# Surrogate-model predictions

SrMg<sub>11</sub>Zn(20-1) surface (space group C2/m, No. 12) by ML-r²SCAN => r2SCAN E<sub>ad</sub>(CO) -0.9 eV
MgCd<sub>3</sub>S<sub>4</sub> (space group P-43m, No. 215), Tb replacing Mg (Tb<sub>Mg</sub>), at the chemical potential limit most favorable to the defect by ML-r2SCAN+rVV10 with HSE06 band edges (remark: further charges may be stable) => energy of defect formation with the Fermi level at the gap centre 0.3 eV
Rh(111) deposited on Ga<sub>2</sub>O<sub>3</sub>(0001) (corundum type) by ML-r2SCAN+rVV10 with HSE06 band edges => electron barrier height 2.1 eV
Hf<sub>5</sub>Nb<sub>2</sub>Ni<sub>24</sub>P<sub>15</sub>(11-20) surface (space group R3m, No. 160) by ML-r2SCAN+rVV10 => work function Φ 4.6 eV